Estimates, from a fitted model

ML-estimated bandgap [eV]:
Mg2Ge0.9Si0.1 | 0.70
CuMo2S8Tb | 1.30
Cs0.6H0.4I | 4.99
Al5As3Te3 | 1.83
Ca2Ti3GeO9 | 3.17
Cd0.95Co0.05Ga2O4 | 3.36
FeNdSe3 (Pnma, no. 62) | 0.55
InKSe6Sn2 | 1.82
Ca0.999Sm0.001MgSi2O6 | 7.91
Cs2TeMo2.97S0.03O12 | 3.13
AgBr3Rb2 | 3.91
YBi2O4 | 2.69
Mg0.88Mn0.12GeN2 | 3.35
H8SSb9 | 1.31
Ba3Cs2S12Se4 | 2.43
Ag1.84Cu0.16Se | 0.48
Ge2P2S | 1.64
CaPr2S4 | 2.57
MgTe0.9Se0.1 | 3.34
Ba3Er2(PO4)4 | 6.92
Na0.95Li0.05Cl | 8.33
Ge0.6Sn0.4S | 1.37
TlV2H5O8 | 2.87
Co4O7Sn | 1.87
MgZrB2N4 | 3.51
Cu2GeSe0.27S2.73 | 1.55
AgI0.97Br0.03 | 2.73
Y0.95Ho0.05CrO3 | 3.19
BaNaO4Pt | 1.59
Rb1.4Na0.6Se | 2.65
ordered Ba0.5Ca0.5Te | 3.30
Sc0.15B7.85H12CoS4 | 3.51